Estimates, from a fitted model

At ambient conditions the ML-estimated C12 of Sm0.94La0.06 is 20 GPa.